# Learned estimates of DFT results for real and hypothetical materials

tetragonal TiSb$_2$(101)/tetragonal SrNb$_4$O$_6$(001) was studied in ML-r2SCAN+rVV10, where its contact potential difference Φ(film) − Φ(substrate) equals 1.54 eV. tetragonal NbIr(101)/hexagonal Ru(0001) was studied in ML-r2SCAN+rVV10, where its contact potential difference Φ(film) − Φ(substrate) equals -0.67 eV. hexagonal Sc$_5$Si$_3$(0001)/cubic YbPd(111) was studied in ML-r2SCAN+rVV10, where its contact potential difference Φ(film) − Φ(substrate) equals -0.61 eV. P42/mnm IrO2(110) on Fm-3m InTe(100) was studied in ML-r2SCAN+rVV10, where its contact potential difference Φ(film) − Φ(substrate) equals 1.69 eV. Within ML-r2SCAN+rVV10, tetragonal Ta$_5$Si$_3$(211)/tetragonal Hf$_3$Te$_2$(001) is found to have a contact potential difference Φ(film) − Φ(substrate) of 0.17 eV. cubic Ir(111)/cubic TbHg(110) was studied in ML-r2SCAN+rVV10, where its contact potential difference Φ(film) − Φ(substrate) equals 1.87 eV. cubic Au(110)/cubic Mo$_3$Ge(110) was studied in ML-r2SCAN+rVV10, where its contact potential difference Φ(film) − Φ(substrate) equals 1.08 eV. Within ML-r2SCAN+rVV10, I4/mmm In(110) on Pm-3m HoRh(100), fit 3 is found to have a contact potential difference Φ(film) − Φ(substrate) of -0.06 eV. orthorhombic YGe(111)/cubic Ir$_2$P(110) was studied in ML-r2SCAN+rVV10, where its contact potential difference Φ(film) − Φ(substrate) equals -1.42 eV. Within ML-r2SCAN+rVV10, tetragonal In(110)/hexagonal NbB$_2$(0001) is found to have a contact potential difference Φ(film) − Φ(substrate) of -0.63 eV. Within ML-r2SCAN+rVV10, I-4 Zr3Te(110) on P213 RhSi(110) is found to have a contact potential difference Φ(film) − Φ(substrate) of -1.62 eV. orthorhombic Ti$_6$Ge$_5$(110)/cubic TaC(100), lattice match 2 was studied in ML-r2SCAN+rVV10, where its contact potential difference Φ(film) − Φ(substrate) equals 0.91 eV. Within ML-r2SCAN+rVV10, rhombohedral PtTe(0001)/monoclinic Ir$_4$Si$_5$(001) is found to have a contact potential difference Φ(film) − Φ(substrate) of 0.27 eV. Pa-3 CuS2(100) on P4/mmm FePd(101) was studied in ML-r2SCAN+rVV10, where its contact potential difference Φ(film) − Φ(substrate) equals 0.65 eV. cubic YIr$_2$(111)/cubic Cu(111), lattice match 3 was studied in ML-r2SCAN+rVV10, where its contact potential difference Φ(film) − Φ(substrate) equals -1.32 eV. tetragonal In(110)/hexagonal WN(0001) was studied in ML-r2SCAN+rVV10, where its contact potential difference Φ(film) − Φ(substrate) equals -1.22 eV.